Estimates, from a fitted model

# ML-estimated band gap [electron volts]; ML-estimated energy of formation [eV/atom]; ML-estimated volume modulus [gigapascals]; ML-estimated thermal conductivity λ [W/(m K)]; ML-estimated atomic volume Ω [Å³]
SiP$_{1.92}$N$_{0.08}$ | 1.7 -0.27 73 8.9 16.90
OsSbS$_{0.92}$Se$_{0.08}$ | 1.0 -0.33 147 7.8 18.34
Cu$_{2}$Zn$_{0.51}$Cd$_{0.49}$SnS$_{4}$ | 1.4 -0.55 69 2.81 20.6
Sb$_{2}$NiO$_{5}$ | 2.5 -1.4 112 4.15 12.34
SbBrO | 3.0 -1.1 25.0 1.48 22.5
K3Ca4Cd2N5 | 1.5 -0.50 56 2.86 19.33
AgGaSTe | 1.9 -0.46 52 0.90 25.2
Ge$_{0.99}$Si$_{0.01}$Se | 1.2 -0.28 36.4 1.73 23.0
Al$_{0.001}$In$_{0.019}$TeGa$_{0.02}$Sn$_{0.99}$ | 0.27 -0.30 36.3 2.05 31.8
CdRb2S8Si3 | 3.7 -1.1 23.0 0.86 25.5
PbPBrO$_{2}$ | 3.5 -1.6 41.1 0.90 19.01
TlFe$_{3}$Bi$_{3}$Se$_{7}$I$_{4}$ | 0.9 -0.39 25.4 0.64 29.4
GaP$_{0.92}$As$_{0.08}$ | 2.2 -0.51 85 33.4 20.5
Y$_{2}$GeS$_{3}$ | 1.8 -1.8 70 6.5 22.3
Cs2Hg3Ge2S8 | 2.8 -0.67 21.6 0.487 28.0
Fe$_{1.97}$Co$_{0.03}$O$_{3}$ | 2.1 -1.7 211 10.0 10.10
BaTaClO$_{4}$ | 4.1 -2.8 65 1.85 16.94
KAg$_{3}$S$_{2}$ | 1.3 -0.50 40.9 0.470 22.2
Rb$_{2}$Cu$_{2}$TiSe$_{4}$ | 1.8 -1.1 30.2 0.98 25.6
CsSiAlS$_{4}$ | 4.4 -1.4 18.7 1.26 27.5
Y$_{2}$Ge$_{0.8}$Si$_{1.2}$O$_{7}$ | 6.2 -3.4 161 3.35 12.28
Sc$_{2}$Fe$_{3}$Cu$_{2}$S$_{2}$O$_{5}$ | 1.7 -1.9 113 2.87 12.72
Co$_{0.07}$As$_{6.93}$O$_{13}$ | 4.0 -1.4 31.7 2.61 14.28
Sr$_{3}$Bi$_{4}$S$_{9}$ | 1.1 -1.1 45.1 0.86 26.0
K$_{0.1}$Cu$_{0.9}$N$_{3}$ | 3.4 0.63 18.3 2.83 13.70
Cs2Fe0.6Zn2.4S4 | 2.3 -1.2 34.5 1.15 26.0
Al$_{0.86}$Ga$_{0.14}$As | 2.2 -0.57 74 20.5 22.6
KV$_{2}$I$_{3}$S$_{13}$ (Ima2) | 1.3 -0.45 14.4 1.13 26.7
PCCl | 4.2 0.25 7.4 4.07 24.2
RbGeCl$_{2.12}$Br$_{0.88}$ | 3.4 -1.4 11.6 0.51 32.0
Ag4GeS4 | 2.0 -0.25 38.3 0.279 21.0
TmDy$_{3}$S$_{6}$ | 2.2 -2.3 80 1.52 22.4